{"formula": "TlCd(NO2)3", "sg": "No. 146", "case": "interstitial cobalt atom", "xc": "ML-HSE06", "remark": "further charges may be stable", "transition level above valence band (+1/0) [eV]": 2.52}